1. vanadium(110) in contact with lead(II) oxide (001): ML-r²SCAN+rVV10 (remark: this method failed a lab check) equilibrium contact angle 129 °
2. W(110) on SnO2(110) (rutile structure): ML-r²SCAN+rVV10 (remark: this method failed a lab check) equilibrium contact angle 110 °
3. scandium(0001) in contact with Ru-terminated ruthenium monosilicide (111): ML-r²SCAN+rVV10 (remark: this method failed a lab check) equilibrium contact angle 0 °
4. CuAu(101) in contact with Zr-terminated strontium zirconate (101): ML-r²SCAN+rVV10 (remark: this method failed a lab check) equilibrium contact angle 100 °